Estimated by a model fitted to DFT

1. Pt (001) coating on Ca-terminated CaSnO3 (010): ML-predicted r2SCAN+rVV10 (remark: this method failed a lab check: a work of adhesion's change between two substrates) interfacial cleavage energy 1.57 J/m2
2. cubic GeTe (100) with a monoclinic NdSe2 (100) overlayer: ML-predicted r2SCAN+rVV10 work of separation (WoS) 0.78 J/m2
3. I4/mcm Co2B(110) on Pn-3m SiC2N4(100): ML-predicted r2SCAN+rVV10 (remark: this method failed a lab check: work of separation) work of separation (WoS) 1.17 J/m2
4. tetragonal AlInAs2 (112) [zincblende (110)] with a fcc Ni (110) overlayer: ML-predicted r2SCAN+rVV10 (remark: this method failed a lab check: work of separation) work of separation (WoS) 2.96 J/m2
5. cubic CdSe (110) with a cubic YSb (100) overlayer: ML-predicted r2SCAN+rVV10 (remark: this method failed a lab check: work of separation) work of separation (WoS) 0.49 J/m2
6. hexagonal Ti (10-10) with a rhombohedral HgIn (10-14) overlayer: ML-predicted r2SCAN+rVV10 work of separation (WoS) 2.72 J/m2
7. orthorhombic InI (001) with a tetragonal V5Si3 (110) overlayer: ML-predicted r2SCAN+rVV10 (remark: this method failed a lab check: work of separation) work of separation (WoS) 1.62 J/m2
8. tetragonal ZnP2 (001) with a B2 VTc (110) overlayer: ML-predicted r2SCAN+rVV10 (remark: this method failed a lab check: work of separation) work of separation (WoS) 2.28 J/m2
9. orthorhombic BaZnF4 (010) with a tetragonal GeO2 (100) overlayer: ML-predicted r2SCAN+rVV10 work of separation (WoS) 0.83 J/m2
10. half-Heusler YNiSb (110) with a MAX-phase Ti2AlN (0001) overlayer: ML-predicted r2SCAN+rVV10 (remark: this method failed a lab check: work of separation) work of separation (WoS) 3.25 J/m2
11. Fd-3m YNi2(110) on P42/n Ag4SiO4(111): ML-predicted r2SCAN+rVV10 (remark: this method failed a lab check: work of separation) work of separation (WoS) 3.26 J/m2
12. monoclinic Ta6S (001) with a fcc Au (100) overlayer: ML-predicted r2SCAN+rVV10 work of separation (WoS) 4.3 J/m2
13. Pm-3m TmIn3(110) on P63/mmc Zr(10-10): ML-predicted r2SCAN+rVV10 work of separation (WoS) 2.72 J/m2
14. Fm-3m K2Te(110) on P-4m2 AlInP2(112) [zincblende (110)]: ML-predicted r2SCAN+rVV10 work of separation (WoS) 0.66 J/m2
15. P6/mmm NdGa2(10-11) on P6/mmm ThNi2(10-10): ML-predicted r2SCAN+rVV10 work of separation (WoS) 3.39 J/m2
16. cubic InSb (111)A with a hexagonal Ta4AlC3 (0001) overlayer: ML-predicted r2SCAN+rVV10 (remark: this method failed a lab check: work of separation) work of separation (WoS) 2.76 J/m2
17. Ag (001) coating on AlF3 (10−10): ML-predicted r2SCAN+rVV10 (remark: this method failed a lab check: a work of adhesion's change between two substrates) interfacial cleavage energy 0.25 J/m2
18. L-Mg2NF (001) with a rhombohedral CuFeO2 (01-12) overlayer: ML-predicted r2SCAN+rVV10 work of separation (WoS) 1.53 J/m2
19. P63mc CuI(11-20) on P21/m TiS3(001): ML-predicted r2SCAN+rVV10 work of separation (WoS) 0.21 J/m2
20. P6/mmm YSi2(11-20) on P63/mmc Ti2InN(0001): ML-predicted r2SCAN+rVV10 work of separation (WoS) 3.2 J/m2
21. cubic TiW (100) [bcc (100)] with a rock-salt ThP (100) overlayer: ML-predicted r2SCAN+rVV10 work of separation (WoS) 2.48 J/m2
22. Pnma IrSi(101) on R-3m KPrO2(10-14): ML-predicted r2SCAN+rVV10 (remark: this method failed a lab check: work of separation) work of separation (WoS) 1.04 J/m2
23. ilmenite-type CaSnO3 (01-12) with a pyrite-type PtAs2 (110) overlayer: ML-predicted r2SCAN+rVV10 work of separation (WoS) 0.87 J/m2
24. cubic Rb2S (111) with a tetragonal K2MgH4 (001) overlayer: ML-predicted r2SCAN+rVV10 work of separation (WoS) 0.19 J/m2